Estimates, from a fitted model

# ML-estimated thermal conductivity [W/m·K]; ML-estimated bulk modulus [GPa]; ML-estimated highest phonon frequency [cm-1]; ML-estimated shear modulus [gigapascals]
Gd1 O3 Y1: 2.9 144 619 73
Ti0.8Zr0.2CoSb: 14 134 280 78
Mo1 S6 Sn2: 3.9 39.5 390 24
Mn1 P2 S7: 3.1 20.1 610 12
La1 Li3 Sb2: 2.4 43.6 331 33
Ho2Te0.95Ir0.05O2: 3.5 91 522 44
trigonal Cl3 Cs3 Ga2 I6 (#164): 0.36 10.6 292 5.3
Al2 As4 Ca3: 2.6 54 371 34
Ce1 I8 Nb1: 0.50 11.5 210 6.7
Tl2TeO5: 1.7 70 736 31
O6 S1 Sb2: 2.3 27.1 1120 16
Gd2CdIn4IrO12: 2.3 173 692 62
H3 Tl1: 3.3 19.0 1855 10
NbSeSn: 4.4 93 261 48
B6 Ca8 Er2 O22 Si1: 2.2 105 1364 48
Gd2.97Pb0.03Fe5O12: 4.4 157 729 70
trigonal Cl9 Eu2 Rb3 (#164): 1.1 17.4 267 7.9
ordered ZnS0.25Te0.75: 4.2 59 298 26
S4 Si1 Zn2: 3.1 60 537 28
As12 Eu1 Ru4: 3.4 127 311 70
CaEu2Sb2: 1.7 39.2 162 25
NaMnAlO4: 4.1 90 780 49
As5 Gd1 Zn6: 2.1 66 238 37
C0.05B0.95I3: 1.5 7.7 805 4.1